Actually the ML-estimated energy gap of Na3Ti0.92V0.08Te3 is 1.68 eV.
The ML-estimated band-gap energy of Mg3Bi(PO4)3 is 4.91 electron-volts (room temperature).
The ML-estimated fundamental gap of Ge0.7Sn0.3S2 at room temperature is 3.89 electron volts.
Short answer: ML-estimated thermal conductivity of Ca3Be3InSb3P2 is 0.0093 W/(cm K).